Estimates for ideal, clean interfaces

According to ML-r2SCAN+rVV10, a Ta4AlC3(0001)/Ba3Nb2O8(01-15) stack (remark: this method failed a lab check: work of separation) has a work of separation of 1.62 J/m².

At the ML-r2SCAN+rVV10 level, a hafnium triselenide (001)/NdRhO3(100) stack shows a work of separation of 0.64 J/m².

At the ML-r2SCAN+rVV10 level, a silver(100)/hexagonal copper aluminum oxide (10-10) stack (remark: this method failed a lab check: work of separation) shows a work of separation of 0.78 J/m².

At the ML-r2SCAN+rVV10 level, niobium(110) on a tellurium dioxide (101) substrate (remark: this method failed a lab check: a work of adhesion's change between two substrates) shows a work of separation of 3.51 J/m².

At the ML-r2SCAN+rVV10 level, a hafnium silicate (100)/terbium phosphate (100) stack shows a work of separation of 2.02 J/m².

At the ML-r2SCAN+rVV10 level, I-42d AgGaTe2(101) on P63/mmc LaSeF(0001) shows a work of separation of 0.52 J/m².

At the ML-r2SCAN+rVV10 level, a zirconium diboride (0001)/cobalt distannide (100) stack shows a work of separation of 2.94 J/m².

At the ML-r2SCAN+rVV10 level, a tantalum digermanide (10-10)/calcium sulfide (100) stack (remark: this method failed a lab check: work of separation) shows a work of separation of 1.27 J/m².

At the ML-r2SCAN+rVV10 level, a dimolybdenum carbide (010)/ScPt(111) stack shows a work of separation of 3.56 J/m².

According to ML-r2SCAN+rVV10, a LaOS(201)/calcium selenide (100) stack has a work of separation of 0.74 J/m².

According to ML-r2SCAN+rVV10, a ditungsten carbide (101)/barium zincate (10-10) stack (remark: this method failed a lab check: work of separation) has a work of separation of 3.27 J/m².

At the ML-r2SCAN+rVV10 level, an indium(001)/Ni3Sn4(20-1) stack shows a work of separation of 1.83 J/m².

At the ML-r2SCAN+rVV10 level, P6/mmm TaB2(10-11) on R-3m Sr2NI(0001) (remark: this method failed a lab check: work of separation) shows a work of separation of 0.29 J/m².

According to ML-r2SCAN+rVV10, Pm-3m ScAl3(100) on I4mm BaSrTi2O6(110) [perovskite (100)] (remark: this method failed a lab check: work of separation) has a work of separation of 2.34 J/m².

According to ML-r2SCAN+rVV10, Im-3m Ta(110) on Cmc21 K2S3(100) (remark: this method failed a lab check: work of separation) has a work of separation of 3.26 J/m².

At the ML-r2SCAN+rVV10 level, a BaAg5(10-10)/dysprosium(10-11) stack shows a work of separation of 2.18 J/m².

At the ML-r2SCAN+rVV10 level, a CoGa(110)/palladium diantimonide (110) stack shows a work of separation of 1.96 J/m².

At the ML-r2SCAN+rVV10 level, a CuAl(001)/lead sulfide (100) stack (remark: this method failed a lab check: work of separation) shows a work of separation of 1.37 J/m².

According to ML-r2SCAN+rVV10, an erbium arsenide (100)/KSnAs(10-10) stack (remark: this method failed a lab check: work of separation) has a work of separation of 0.74 J/m².

According to ML-r2SCAN+rVV10, a Sb2Te(0001)/potassium(111) stack has a work of separation of 0.91 J/m².

According to ML-r2SCAN+rVV10, P-3m1 Zr5Te6(10-10) on Pnma PdSi(011) has a work of separation of 1.32 J/m².

According to ML-r2SCAN+rVV10, Fm-3m LaH2(111) on P-31m Ta2N(0001) has a work of separation of 2.49 J/m².

According to ML-r2SCAN+rVV10, lanthanum(111) on a molybdenum diboride (01−12) substrate (remark: this method has passed no lab check, and failed one on pairs that react) has a work of separation of 3.23 J/m².

At the ML-r2SCAN+rVV10 level, a TiNb3O6(10-11)/tin telluride (110) stack shows a work of separation of 0.72 J/m².

According to ML-r2SCAN+rVV10, P4/mmm FePd(001) on P-43m Cu3NbSe4(100) (remark: this method failed a lab check: work of separation) has a work of separation of 2.09 J/m².

At the ML-r2SCAN+rVV10 level, a tungsten carbide (10-11)/SrAgP(0001) stack (remark: this method failed a lab check: work of separation) shows a work of separation of 2.21 J/m².

According to ML-r2SCAN+rVV10, P63/mmc WB2(10-12) on P63/mmc Be(0001) has a work of separation of 3.06 J/m².

At the ML-r2SCAN+rVV10 level, an yttrium dodecaboride (100)/barium hexafluorotitanate (10-10) stack (remark: this method failed a lab check: work of separation) shows a work of separation of 0.59 J/m².

At the ML-r2SCAN+rVV10 level, a hafnium(10-10)/thallium fluoride (100) stack (remark: this method failed a lab check: work of separation) shows a work of separation of 1.23 J/m².

According to ML-r2SCAN+rVV10, an YPd3(110)/indium(001) stack has a work of separation of 3.06 J/m².

At the ML-r2SCAN+rVV10 level, a magnesium germanide (111)/4H silicon carbide (10-10) stack shows a work of separation of 1.7 J/m².

According to ML-r2SCAN+rVV10, calcium(001) on a corundum-structured indium oxide (11−20) substrate (remark: this method failed a lab check: a work of adhesion's change between two substrates) has a work of separation of 2.91 J/m².